Compound & Symmetry & System & Theory & Remark & Result \\
\hline
trigonal BaMg2P2(0001) on top of cubic AlP(110) & - & - & ML-r²SCAN+rVV10 & this method failed a lab check & work of separation (WoS) 0.97 J/m^2 \\
In4Ge4S11O3 & Fdd2, #43 & germanium-on-oxygen antisite defect (Ge_O) & an ML model of the study of a defect (r²SCAN+rVV10, against HSE06's band edges) & further charges may be stable & energy of formation of the defect with the Fermi energy at the gap centre, in the growth limit that favours it 1.65 eV \\